Approximate values from a learned model for materials that may not exist (not first-principles results).

Calculations on the orthorhombic perovskite-type CaSnO₃(001)–Ca(111) interface with ML-r²SCAN+rVV10 (remark: this method failed a lab check) yield a separation work of 3.14 J/m^2.

Calculations on the interface of GaAs with AlₓGa₁₋ₓAs (x = 0.5625) on GaSb(001) with ML-HSE06 with spin–orbit coupling (remark: this method failed a lab check) yield a conduction band discontinuity ΔE_c (positive if higher in Al₀.₅₆₂₅Ga₀.₄₃₇₅As) of 0.54 eV.

Calculations on a neutral Zn vacancy in Zn3Ir2Ge (space group Fmm2) (Zn-rich) with ML-r²SCAN yield a formation energy of 0.57 eV.

Calculations on HfAl₄Mg₂SiN₈ (space group #6) with ML-r²SCAN yield a compression modulus of 185 GPa.

Calculations on YAu₃N₂₀O₅₆ (space group #2) with ML-HSE06+D3 yield an enthalpy of formation of -0.27 eV/atom.

Calculations on amorphous silicon aluminum yttrium tantalum oxynitride (Al/(Si+Al+Y+Ta) = 0.31, Y/(Si+Al+Y+Ta) = 0.12, Ta/(Si+Al+Y+Ta) = 0.09, N/(N+O) = 0.21) with ML-HSE (remark: a learned potential made the glass) yield an estimated E_gap (incl. tail states) of 4.34 eV.

Calculations on TaCoF₆ (space group #148) with ML-r²SCAN yield a m_h of 22.9 m_e.

Calculations on SnGa₄KSb₃ (space group #215) with ML-r²SCAN+rVV10 yield an enthalpy of formation of -0.16 eV/atom.

Calculations on the P4₂/mnm CoF₂(100)/I4/mmm La₂O₂Te(101) heterointerface with ML-r²SCAN+rVV10 with HSE06 band edges yield a valence band discontinuity ΔE_v (positive if higher in CoF₂) of -3.45 eV.

Calculations on AlNi₂Sn₂GeRh₂ (space group #146) with ML-r²SCAN yield an enthalpy of formation of -0.41 eV/atom.

With ML-r²SCAN, we obtain for Sc₃KO₅ (space group #62) a total (electronic + ionic) dielectric constant of 16.3.

With ML-r²SCAN, we obtain for Mg₄Ca₃Y (space group #47) an ω_p of 4.16 eV.

Calculations on the Mg_In defect in In₈As₇P (space group #216) with ML-HSE (remark: further charges may be stable) yield a (0/-) defect level above the top of the valence band of 0.03 eV.

With ML-r²SCAN+U, we obtain for NiV2O6 (space group C2/c) an estimated energy gap of 2.83 eV.

Calculations on Ba2Yb(BO3)2Cl (space group P21/m) with ML-HSE yield an estimated energy gap of 4.39 eV.

With ML-r²SCAN, we obtain for GaAl₂Na₃Te₆ (space group #4) an electronic part of the relative permittivity at the r²SCAN level of 5.64.

With ML-r²SCAN+rVV10, we obtain for Pbcn W₂C(101)/P6₃/mmc CuAlO₂(101̄0) (remark: this method failed a lab check) an ideal work of separation (W_sep) of 2.01 J/m^2.

With ML-DD-RSH-CAM with spin-orbit coupling, we obtain for LaGaTe3 (space group R-3c) an estimated energy gap of 0.54 eV.

With ML-r²SCAN+rVV10, we obtain for a dilute solid solution of tungsten in bismuth (space group #166) a solution enthalpy referenced to the pure solute element of 3.96 eV.

With ML-r²SCAN, we obtain for Ca12Cr4Se12S3O3 (space group P21) (temperature: 300) an isotopically pure average lattice thermal conductivity at 300 K (r2SCAN, BTE) of 1.12 W/(m·K).

Calculations on a-In₀.₃Ga₀.₂₉Si₀.₂₄B₀.₁₇O₁.₆₂ with ML-r²SCAN+rVV10 (remark: a learned potential made the glass) yield an energy of formation from the elements of -2.26 eV/atom.

Calculations on amorphous ZrO₂ covered by crystalline Zr₃MgC₄ with ML-r²SCAN (remark: a learned potential made the glass) yield a work of adhesion W_ad for rigid separation of 3.58 J/m^2.

Calculations on Th and Ra on each other's sites in Ra6ThO8 (space group Fm-3m) (charge: 0) with ML-r²SCAN yield a ΔE for site exchange of a nearby atom pair of 0.94 eV.

Calculations on a Ni₃Sn₄ contact on BP(110) with ML-r²SCAN yield an interface energy of 1.68 J/m^2.